* V2CrSb4 (C2/m): ML-r2SCAN meta-GGA transport spin polarization -10 %
* Nb2IrPd4Ru (P-3m1): ML-r2SCAN meta-GGA transport spin polarization 3 %
* KLa2Sc2Ru2As2O5 (I4/mmm): ML-r2SCAN meta-GGA transport spin polarization -18 %
* Ho2Co2Sn (Immm): ML-r2SCAN meta-GGA (remark: 4f moments left out) transport spin polarization 40 %
* Gd2Cr3O8 (P6_3mc): ML-r2SCAN+U transport spin polarization 100 %
* V2NiAu5 (Pbam): ML-r2SCAN meta-GGA transport spin polarization -8 %
* Ti2NiGa2 (P4/mbm): ML-r2SCAN meta-GGA transport spin polarization 5 %
* Sr4V4O11 (Cmmm): ML-r2SCAN meta-GGA transport spin polarization 68 %
* VPdPt2 (P4/mmm): ML-r2SCAN meta-GGA transport spin polarization 27 %
* ZrIrRh4Zn2 (P4/mmm): ML-r2SCAN meta-GGA transport spin polarization 12 %
* Ba8MnGa2 (P4/nmm): ML-r2SCAN meta-GGA transport spin polarization 6 %
* Zr2Co5Ir5Pd12 (Cmmm): ML-r2SCAN meta-GGA transport spin polarization 21 %